Cu₄SrZn₈ (I4/mmm, No. 139) | ML-r2SCAN | ratio of absorption cross-section to particle volume for a small sphere suspended in water at wavelengths of 400 to 700 nm 17 μm²/μm³
Co₂Ga₅Mn₄RuZr₅ (I-4m2, No. 119) | ML-r2SCAN | ratio of absorption cross-section to particle volume for a small sphere suspended in water at wavelengths of 400 to 700 nm 12 μm²/μm³
La₂SbTa₆ (C2/m, No. 12) | ML-r2SCAN | ratio of absorption cross-section to particle volume for a small sphere suspended in water at wavelengths of 400 to 700 nm 14 μm²/μm³
Au₂Cu₄Ir₃ (C2/m, No. 12) | ML-r2SCAN | ratio of absorption cross-section to particle volume for a small sphere suspended in water at wavelengths of 400 to 700 nm 13 μm²/μm³
AlCaLaMg (F-43m, No. 216) | ML-r2SCAN | ratio of absorption cross-section to particle volume for a small sphere suspended in water at wavelengths of 400 to 700 nm 18 μm²/μm³
Ca4MgNi (F-43m) | ML-r2SCAN | ratio of absorption cross-section to particle volume for a small sphere suspended in water at wavelengths of 400 to 700 nm 42 μm²/μm³
La2CuAu (Amm2) | ML-r2SCAN | ratio of absorption cross-section to particle volume for a small sphere suspended in water at wavelengths of 400 to 700 nm 30 μm²/μm³
As₃GaPd₉Sb₆ (P6₃/m, No. 176) | ML-r2SCAN | ratio of absorption cross-section to particle volume for a small sphere suspended in water at wavelengths of 400 to 700 nm 18 μm²/μm³
Al₇La₄Zn₁₂Zr (P-6c2, No. 188) | ML-r2SCAN | ratio of absorption cross-section to particle volume for a small sphere suspended in water at wavelengths of 400 to 700 nm 12 μm²/μm³
Ag₄Ba₉CoP₂RuSr₂ (P4mm, No. 99) | ML-r2SCAN | ratio of absorption cross-section to particle volume for a small sphere suspended in water at wavelengths of 400 to 700 nm 23 μm²/μm³
Co₃Sc₂Si₅ (Ibam, No. 72) | ML-r2SCAN | ratio of absorption cross-section to particle volume for a small sphere suspended in water at wavelengths of 400 to 700 nm 12 μm²/μm³
AlPd₂Si (P2₁/m, No. 11) | ML-r2SCAN | ratio of absorption cross-section to particle volume for a small sphere suspended in water at wavelengths of 400 to 700 nm 15 μm²/μm³
AsSb₂Sn₂Sr₂ (C2/m, No. 12) | ML-r2SCAN+rVV10 | ratio of absorption cross-section to particle volume for a small sphere suspended in water at wavelengths of 400 to 700 nm 12 μm²/μm³
Li7Sc15Sn3As3Ir6 (Imm2) | ML-r2SCAN | ratio of absorption cross-section to particle volume for a small sphere suspended in water at wavelengths of 400 to 700 nm 13 μm²/μm³
Mg₅Pd₃ (Fmmm, No. 69) | ML-r2SCAN | ratio of absorption cross-section to particle volume for a small sphere suspended in water at wavelengths of 400 to 700 nm 29 μm²/μm³
As₂NbTe₂Ti (Imm2, No. 44) | ML-r2SCAN | ratio of absorption cross-section to particle volume for a small sphere suspended in water at wavelengths of 400 to 700 nm 8.7 μm²/μm³
BaPdSiY (F-43m, No. 216) | ML-r2SCAN | ratio of absorption cross-section to particle volume for a small sphere suspended in water at wavelengths of 400 to 700 nm 18 μm²/μm³
Cu₄Ni₂TiZn (P4/mmm, No. 123) | ML-r2SCAN | ratio of absorption cross-section to particle volume for a small sphere suspended in water at wavelengths of 400 to 700 nm 12 μm²/μm³
MgZrTa2N4 (P2/m) | ML-r2SCAN | ratio of absorption cross-section to particle volume for a small sphere suspended in water at wavelengths of 400 to 700 nm 38 μm²/μm³
Ag₂Bi₂Si (C2/c, No. 15) | ML-r2SCAN | ratio of absorption cross-section to particle volume for a small sphere suspended in water at wavelengths of 400 to 700 nm 12 μm²/μm³
Ca2Ce2Bi2S (I4/mmm) | ML-r2SCAN+rVV10 | ratio of absorption cross-section to particle volume for a small sphere suspended in water at wavelengths of 400 to 700 nm 12 μm²/μm³
Ni₉ScV₂ (P4/mmm, No. 123) | ML-r2SCAN | ratio of absorption cross-section to particle volume for a small sphere suspended in water at wavelengths of 400 to 700 nm 8.2 μm²/μm³
GaIrPt₅RhTi₁₂ (P4mm, No. 99) | ML-r2SCAN | ratio of absorption cross-section to particle volume for a small sphere suspended in water at wavelengths of 400 to 700 nm 13 μm²/μm³
Pd₇Pt₄W (P-1, No. 2) | ML-r2SCAN | ratio of absorption cross-section to particle volume for a small sphere suspended in water at wavelengths of 400 to 700 nm 10 μm²/μm³